Estimated by a model fitted to DFT

{"compound": "monoclinic HfO2", "system": "one Ta atom in place of a host Hf atom next to Na at an interstitial site", "method": "ML-HSE06", "remark": "shallow levels aren't counted", "location of ε(0/-1) above the valence band edge [eV]": 5.62}
{"compound": "monoclinic ZrO2", "space_group": "P21/c", "system": "substitutional Cu on the Zr sublattice paired with a F atom at an interstitial site", "method": "ML-estimated HSE06", "remark": "shallow levels aren't counted", "thermodynamic charge transition level (+1/0) from the valence band [eV]": 0.31}
{"compound": "3C-SiC", "space_group": "F-43m", "system": "antimony in place of one silicon atom paired with a hydrogen interstitial", "method": "estimated HSE06", "remark": "shallow levels aren't counted", "ε(+2/0) above the valence band maximum [eV]": 1.21}
{"compound": "theta-Al2O3", "space_group": "C2/m", "system": "C substituting for O adjacent to a vacancy left by a missing O atom", "method": "estimated HSE06", "binding energy (positive if they attract) (C_O(0) + v_O(+1) → C_O–v_O(+1)) [eV]": 1.69}